In place of calculations or measurements, all entries below give a machine-learned model's estimate of what the named method would yield. Some random noise has been added.

For N substituting for S in the first coordination shell of the N_i defect in zinc-blende ZnS, we find the ML-HSE06 complex binding energy (sum of the two neutral formation energies minus that of the neutral pair) to be 2.8 eV.
In this work, the pair binding energy (energy of the isolated neutral defects minus that of the neutral pair) for Cu occupying one W site and a single As atom replacing Se on neighbouring sites in monolayer WSe2 at the ML-HSE06 level is 1.05 eV.
The ML-HSE06 functional places the binding energy (energy released when two neutral defects form a neutral pair) for HfSiO4 (I41/amd) with Re substituting for Hf sitting right next to substitutional Sc on the Si site at about 2.1 eV.
The ML-HSE06 neutral-state binding energy for a defect pair in La2O3 with the Bi-on-La substitution next to a single Cu interstitial is 1.1 eV.
For reference, the ML-HSE06 neutral-pair binding energy for one Co atom in place of a host Al atom adjacent to the P-on-N substitution in wurtzite AlN is 2.8 eV.
Turning to the nearest-neighbour pair of Mo at an interstitial site and B at a site normally held by Hf in monoclinic HfO2, the ML-HSE06 pair binding energy (energy of the isolated neutral defects minus that of the neutral pair) amounts to 6.04 eV.
For the 1NN complex of one Ru atom in an interstitial position with N on the O sublattice in anatase TiO2 (remark: all defects neutral), the defect-pair binding energy at the ML-HSE06 level of theory is about 3.4 eV.
The table lists the ML-HSE06 complex binding energy (sum of the two neutral formation energies minus that of the neutral pair) for the first-neighbour pair formed by one Ti atom in an interstitial position and a single C atom replacing Zn in zinc-blende ZnSe as 4.5 eV.
If you need the defect binding energy (pair and separate parts all uncharged, positive means bound) for the nearest-neighbour configuration of Zr at an interstitial site and an extra F atom between lattice sites in Hf0.5Zr0.5O2 in hafnia's polar orthorhombic form, with Hf and Zr in alternate (001) planes, ML-HSE06 gives 4.6 eV.
Property: binding energy (energy released when two neutral defects form a neutral pair); system: a complex of one Bi atom in place of a host Hf atom and substitutional As on the O site at nearest-neighbour separation in HfO2 (P21/c); ML-HSE06 value: 4.54 eV.
Question: For the nearest-neighbour configuration of the Co_i defect and an interstitial B atom in monoclinic ZrO2, what is the pair binding strength (energy by which the neutral pair lies below its separate neutral constituents) in ML-HSE06? Answer: 0.7 eV.
Within the ML-HSE06 approximation, the binding energy (energy released when two neutral defects form a neutral pair) for the first-neighbour pair formed by one Sc atom in an interstitial position and B substituting for Al in AlN (P63mc) takes the value 2.2 eV.
For the first-neighbour pair formed by S on the As sublattice and Zr on the Al sublattice in zinc-blende AlAs, the ML-HSE06 association energy (energy released on pairing, with all species neutral) is 0.5 eV.
